Machine-learning estimates, not calculations

InGaAs2 (112) (P-4m2) [zincblende (110)]/WSe2 (0001) (P6_3/mmc) stack; ML-estimated r2SCAN+rVV10; work of separation 0.28 J/m²
ZrN (100) (Fm-3m)/P (010) (Cmce) stack; ML-estimated r2SCAN+rVV10 (remark: this method failed a lab check: work of separation); work of separation 1.07 J/m²
FeAs2 (010) (Pnnm)/CdCN2 (01-12) (R-3m) stack; ML-estimated r2SCAN+rVV10; work of separation 0.75 J/m²
HfC (100) (Fm-3m)/NbGa3 (112) (I4/mmm) stack; ML-estimated r2SCAN+rVV10; work of separation 2.15 J/m²
Pmmn CuTe(001) on I41/a SrWO4(001); ML-estimated r2SCAN+rVV10 (remark: this method failed a lab check: work of separation); work of separation 0.26 J/m²
YAg (110) (Pm-3m)/BaCO3 (101) (Pnma) stack; ML-estimated r2SCAN+rVV10 (remark: this method failed a lab check: work of separation); work of separation 0.97 J/m²
Pm-3n W(110) on Pm-3m CoGa(110); ML-estimated r2SCAN+rVV10; work of separation 4.38 J/m²
PtCoO2 (0001) (R-3m)/LaNbO4 (010) (C2/c) stack; ML-estimated r2SCAN+rVV10 (remark: this method failed a lab check: work of separation); work of separation 2.04 J/m²